At the ML-r²SCAN level, non-crystalline 86.4SiO2-9.7Sc2O3-4Al2O3 (mol%) (remark: a learned potential made the glass) shows a formation energy of -3.03 eV/atom. According to ML-r2SCAN+D3, amorphous Ga22As46S32 (remark: a learned potential made the glass) has a formation energy of -0.27 eV/atom. At the ML-r²SCAN level, non-crystalline Si0.84Ta0.16O1.727N0.235 (remark: a learned potential made the glass) shows a formation energy of -2.63 eV/atom. At the ML-r2SCAN+D3 level, non-crystalline Ga31Si4S43Te22 (remark: a learned potential made the glass) shows a formation energy of -0.48 eV/atom. According to ML-r²SCAN, non-crystalline La0.67Si0.22Y0.11O1.171N0.293 (remark: a learned potential made the glass) has a formation energy of -3.01 eV/atom. According to ML-r²SCAN, amorphous Mg50Sb31Al19 oxide (remark: a learned potential made the glass) has a formation energy of -2.56 eV/atom. At the ML-r²SCAN level, non-crystalline 79.5SiO2-18.1Ta2O5-2.4Al2O3 (mol%) (remark: a learned potential made the glass) shows a formation energy of -2.93 eV/atom. At the ML-r²SCAN level, non-crystalline Ge0.69Al0.16Sr0.15O1.018N0.501 (remark: a learned potential made the glass) shows a formation energy of -1.86 eV/atom. According to ML-r²SCAN, non-crystalline Ta0.69Si0.31O1.764N0.387 (remark: a learned potential made the glass) has a formation energy of -2.53 eV/atom. At the ML-r²SCAN level, non-crystalline Al0.51Si0.49O1.163N0.388 (remark: a learned potential made the glass) shows a formation energy of -2.48 eV/atom. At the ML-r²SCAN level, amorphous Si67Ta20La13 oxide (remark: a learned potential made the glass) shows a formation energy of -3.03 eV/atom. According to ML-r2SCAN+D3, amorphous Sb10Ge3Se57Te30 (remark: a learned potential made the glass) has a formation energy of 0.02 eV/atom. At the ML-r2SCAN+D3 level, non-crystalline Sb23Ge8Se69 (remark: a learned potential made the glass) shows a formation energy of -0.13 eV/atom. At the ML-r²SCAN level, amorphous Si0.42Mg0.36Ta0.22O1.21N0.36 (remark: a learned potential made the glass) shows a formation energy of -2.46 eV/atom. According to ML-r²SCAN, non-crystalline 44.9Sc2O3-55.1SiO2 (mol%) (remark: a learned potential made the glass) has a formation energy of -3.36 eV/atom. According to ML-r²SCAN, non-crystalline 33.1Sc2O3-28.2Al2O3-29SrO-9.7SiO2 (mol%) (remark: a learned potential made the glass) has a formation energy of -3.37 eV/atom.